Output of a DFT surrogate (not calculations).

Calculations on Ru3Au on amorphous HfO2 with ML-DFT (r2SCAN) (remark: a learned potential made the glass; this method failed a lab check) yield an effective work function of 4.5 eV.
With ML-r2SCAN+rVV10, we obtain for Fm-3m CaO(100) on P31c Ge3N4(10-10) (remark: this method failed a lab check) a work of separation of 1.5 J/m².
Calculations on substitutional Sn on the Bi site in BiOCl in P4/nmm (in the growth that favours it most) with ML-r2SCAN+rVV10 with HSE06 band edges (remark: further charges may be stable) yield a formation energy with Fermi level in mid gap of 0.9 eV.
With ML-r2SCAN+rVV10 with HSE06 band edges, we obtain for a MoP2(010)/AlF3(0001) stack (remark: this method failed a lab check) an electron barrier of 3.6 eV.
Calculations on a wurtzite-derived Zn3WN4(110) slab (from the bulk band edges) with ML-hybrid DFT (HSE06) yield an ionization energy of 6.1 eV.
With ML-r2SCAN+rVV10 with HSE06 band edges, we obtain for Er on Sc's site in Na3Sc2NpS6 in C2/m (in the growth that favours it most) (remark: further charges may be stable) a formation energy with Fermi level in mid gap of 0.0 eV.
With ML-DFT (r2SCAN), we obtain for NaSr3SiS3 in I-43m (remark: without LO-TO splitting) a highest zone-center phonon frequency of 363 cm-1.
Calculations on Sc2B3C2 in Cmmm with ML-DFT (r2SCAN) yield a phonon-limited resistivity at 300 K of 19 μΩ cm.
With ML-HSE06 + spin-orbit coupling, we obtain for Zn0.5625Cd0.4375Se/In0.25Al0.75As0.125Sb0.875 on Zn0.625Cd0.375Se(001) (remark: this method failed a lab check) a hole barrier from the first layer into the second of -1.5 eV.
With ML-r2SCAN+rVV10 with HSE06 band edges, we obtain for a CoAl(100)/MgO(100) stack, coincidence cell 2 (remark: this method failed a lab check) an electron barrier of 2.7 eV.
Calculations on BaHf3Mg2Br18 in C2/m with ML-r2SCAN+rVV10 yield an estimated band gap of 3.3 eV.
Calculations on the (11-1) surface of Cd7GaP16 in P1 with ML-DFT (r2SCAN) yield an ionization energy of 4.9 eV.
Calculations on amorphous Ge30Al10Se48Te12 with an ML model of a learned potential yield a density of 4.5 g/cm³.
With ML-r2SCAN+rVV10, we obtain for a neutral S vacancy in SnCaS in Pmmn (S-rich) a formation energy of 4.1 eV.
Calculations on an ordered Hf0.25Zr0.75(0001) slab in P63/mmc with an ML model of the study of adsorption in HSE06+D4 (starting from r2SCAN's structures) yield an adsorption energy of H by HSE06+D4 of -1.4 eV.
Calculations on a Pd5Sn3(30-1) slab in C2/c with ML-DFT (r2SCAN) yield a surface energy of 1.0 J/m2.
Calculations on La4CBi2 in I4/mmm with ML-r2SCAN+rVV10 yield a bulk modulus of 58 GPa.
With ML-r2SCAN+rVV10, we obtain for Ba2PtAg in I4/mmm a bulk modulus of 34 GPa.
Calculations on KLi2Ag2Br5 in I41/a with ML-r2SCAN+rVV10 yield an estimated band gap of 2.9 eV.
With ML-DFT (r2SCAN), we obtain for AlTaO4 in P21/c a mean electron effective mass of 0.8 m_e.
With ML-r2SCAN with HSE06 band edges, we obtain for a TiC contact to Si(001), with Bi segregated at the interface (remark: this method failed a lab check) an electron barrier of 0.2 eV.
Calculations on La3Pt2In in Cmmm with ML-DFT (r2SCAN) yield a bulk modulus of 71 GPa.
With ML-r2SCAN+rVV10, we obtain for amorphous Hf81La19 oxynitride with 19% N (remark: a learned potential made the glass) a density of 9.0 g/cm³.
With ML-DFT (r2SCAN), we obtain for the (21-30) surface of WZn3 in P63/mmc a work function of 4.5 eV.